Estimates, from a fitted model

Columns: ML-estimated heat conductivity [W/(m K)]; ML-estimated bulk modulus [GPa]; ML-estimated volume per atom [Å³]
DyKSe₂: 2.72 40 28.7
Al₀.₄₂Cd₀.₅₅Sb₀.₄₅Te₀.₅₈: 2.15 46 31.1
Cu₃NbS₃.₃₂Se₀.₆₈: 2.86 45 20.5
Bi₄Ba₃S₉: 0.69 38 27.8
InB1.87N0.13: 21.4 130 11.97
In2Sn3P8S26: 1.05 22 23.9
GaSiAs3: 4.03 61 21.5
Mg₀.₀₉Zn₀.₉₁Se: 5.6 63 23.0
Sn2Sb2Te5 (Fm-3m): 0.51 34 32.1
CrSiO₃: 4.89 100 10.88
Mn0.82Zn0.18V2O4: 5.5 160 10.92
Sr₂Yb₁₃: 1.17 16 41.6
Sn₂Cr₂TaP₇: 3.11 110 16.92
PtSnEr: 18.2 120 21.0
Be₂MgSb₂: 5.8 56 19.78
Cd2Hg2GeTe5: 0.492 32 31.1